compound & symmetry & case & theory & remark & result \\
\hline
Na$_3$Li$_3$Sc$_2$F$_{12}$ & Ia-3d & - & ML-r²SCAN & - & heat of formation -3.57 eV atom⁻¹ \\
CuMg14ZnO16 & P4/mmm & - & ML-r²SCAN & - & effective mass (holes) 3.8 m_0 \\
LuSiO4 & P-1 & - & ML-r²SCAN+U & - & bulk modulus 139 GPa \\
Ca$_5$Bi$_2$Se$_8$ & P-3m1 & neutral missing Se atom, μ_Se at the Se-rich limit & ML-r²SCAN+rVV10 & - & ΔE$_f$ 2.66 eV \\
ScGeNbO$_6$ & Pbcn & - & ML-HSE & - & high-frequency dielectric constant ε$_∞$ 4.49 \\
Fe–Zr–B amorphous alloy (78 at.% Fe, 14 at.% Zr and 8 at.% B) & - & - & ML-r²SCAN & a learned potential made the glass & gravimetric density 7.37 g/cc \\
SrMnO$_3$ (strontium manganese trioxide) & Fmmm & - & ML-r²SCAN+U & without LO-TO splitting & highest phonon wavenumber at q = 0 (without LO–TO splitting) 766 cm^-1 \\
U$_4$Co$_7$B$_6$ & Im-3m & - & ML-r²SCAN & - & heat of formation -0.28 eV atom⁻¹ \\
Tl$_2$S$_3$ (dithallium trisulfide) & C2/c & - & ML-r²SCAN & without LO-TO splitting & highest phonon wavenumber at q = 0 (without LO–TO splitting) 432 cm^-1 \\
Ag$_8$SiS$_6$ & Pmn2$_1$ & - & ML-r²SCAN & - & heat of formation -0.29 eV atom⁻¹ \\
Cr3Al2C & P4132 & Al and Cr on each other's sites, charge: 0 & ML-r²SCAN & - & antisite pair formation energy (nearby sites) 1.08 eV \\
1L-ZrS$_3$ contacted by Au(100) & - & - & ML-r²SCAN+rVV10 with HSE06 band edges & this method failed a lab check & electron Schottky barrier 0.17 eV \\
Pt3Si on GaP(001) & - & - & ML-r²SCAN & - & interfacial energy per unit area (γ$_{int}$) 0.39 J/m^2 \\
BaSi/SiGe(001) metal-semiconductor junction & - & - & ML-r²SCAN & - & interfacial energy per unit area (γ$_{int}$) 0.23 J/m^2 \\
Lu$_6$Ge$_4$O$_{17}$ & P2/c & - & ML-r²SCAN & without LO-TO splitting & highest phonon wavenumber at q = 0 (without LO–TO splitting) 898 cm^-1 \\
Pd(001) bonded to WO$_3$(001) & - & - & ML-r²SCAN+rVV10 & this method failed a lab check & ideal work of separation 0.75 J/m^2 \\
KInO$_2$ & R-3m & - & ML-r²SCAN & - & elastic shear modulus 55 GPa \\
amorphous Ba36Sb27Te22S15 & - & - & ML-r²SCAN+rVV10 & a learned potential made the glass & gravimetric density 5.27 g/cc \\
Pd(001) bonded to Ti-ended CaTiO$_3$(010) & - & - & ML-r²SCAN+rVV10 with HSE06 band edges & - & electron Schottky barrier 1.00 eV \\
Ca$_2$OCl$_2$ & P4$_2$/nmc & O–Ca antisite pair, charge: 0 & ML-r²SCAN & - & antisite pair formation energy (nearby sites) 8.24 eV \\
CaLiSb & P63/mmc & C on Sb's site & ML-r²SCAN with HSE06 band edges & further charges may be stable & charge-state transition level (0/-) referenced to the VBM 0.06 eV \\
K(110) on TiO2-ended SrTiO3(001) (cubic perovskite structure) & - & - & ML-r²SCAN+rVV10 with HSE06 band edges & - & electron Schottky barrier -0.17 eV \\
Ba$_3$NiGe & C2/m & - & ML-r²SCAN & - & plasma frequency ω$_p$ 1.43 eV \\
Zn$_{11}$Sn$_3$Ge$_4$Sb$_2$Te$_{10}$(105) surface & I-4m2 & - & ML-GGA-PBEsol & - & surface energy per unit area 0.49 J/m^2 \\
WC(10-11) on SnS(100) & - & - & ML-r²SCAN+rVV10 & this method failed a lab check & ideal work of separation 1.94 J/m^2 \\
Ra$_8$Al$_4$In$_4$Se$_5$S$_{15}$ & R-3 & - & ML-r²SCAN & - & high-frequency dielectric constant ε$_∞$ 4.97 \\
(BrO$_2$)GeF$_5$ & C222$_1$ & - & ML-r²SCAN+rVV10 & - & effective mass (holes) 17.3 m_0 \\
YScTe$_3$/PbTiO$_3$, strained to SrHfO$_3$ (001) & - & - & an ML model of a dielectric-dependent hybrid + spin-orbit coupling & this method failed a lab check & valence band lineup (YScTe$_3$ measured from PbTiO$_3$) -0.45 eV \\
Sc$_5$Po$_4$Mo$_6$W$_5$ & I4/mmm & - & ML-r²SCAN & - & plasma frequency ω$_p$ 2.83 eV \\
CsSrAsO3 & P3 & - & ML-r²SCANh & - & heat of formation -2.18 eV atom⁻¹ \\
HfCuAl4 & I4/mmm & - & ML-r²SCAN & - & ρ(300 K) 12.4 μΩ cm \\
Ni$_3$Al electrode on amorphous ZrO$_2$ & - & - & ML-r²SCAN & a learned potential made the glass & work of separation W$_{sep}$ without relaxation 2.04 J/m^2 \\